# Surrogate-model predictions for materials that may not exist

We ran ML-hybrid DFT (HSE06) on La substituting for Sr in Sr2CaO3 (No. 164) (remark: further charges may be stable) and found that its transition level ε(+1/0) measured from the VBM is 4.92 eV.

When the (20-21) surface of K2BaBi3O9 (P-3m1) is calculated with ML-DFT (r2SCAN), the hydrogen adsorption energy calculated with the r²SCAN functional is -1.95 eV.

When monolayer PtTe2 on a Sb (01-12) electrode is calculated with ML-r2SCAN+rVV10 with HSE06 band edges (remark: this method failed a lab check), the n-type Schottky barrier is 0.56 eV.

When Be_i migration in TlBeScS3 (No. 63) (ion charge: 1, path: the easiest) is calculated with ML-r2SCAN on a learned potential's paths, the Em is 0.72 eV.

When K2Mg(H2As2O7)2·2H2O (P-1) is calculated with ML-DFT (r2SCAN), the bulk modulus B0 is 28.7 GPa.

When YRh(BO3)2 (No. 155) is calculated with ML-DFT (r2SCAN), the predicted band gap Eg is 2.17 eV.

We ran ML-r2SCAN+rVV10 on Fd-3m LaRh2(110) on Cmc21 Bi2SiO5(110), fit 2 (remark: this method failed a lab check) and found that its separation work is 2.57 J/m2.

When Y3ScTl2MoS10 (No. 12) is calculated with ML-r2SCAN+rVV10, the bulk modulus B0 is 34.8 GPa.

When Sc2Te3 (P-1) is calculated with ML-r2SCAN+rVV10, the ΔEf is -1.44 eV per atom.

When weberite-type Sm3TaO7 (No. 20) is calculated with ML-hybrid DFT (HSE06), the optical dielectric constant is 4.02.

We ran ML-r2SCAN+rVV10 on the (10-10) surface plane of Ba2Sr3P3H (No. 185) and found that its ionisation energy is 3.21 eV.

We ran ML-DFT (r2SCAN) on NaCuNb2S4 (No. 156) and found that its bulk modulus B0 is 90 GPa.